# Estimates from a network trained on simulations (not first-principles results)

* a-In25Ge75 (at.%): ML-r2SCAN+rVV10 (remark: a learned potential made the glass) formation energy 0.12 eV/atom
* a-(MgO)0.92(SiO2)0.08: ML-r2SCAN+rVV10 (remark: a learned potential made the glass) formation energy -2.88 eV/atom
* HfTiPdRh in R3m, #160: ML-r²SCAN plasma frequency 3.90 eV
* Pb(111) on BaO-ended BaZrO3(001) (cubic perovskite structure): ML-r2SCAN+rVV10 with HSE06 band edges electron barrier 1.97 eV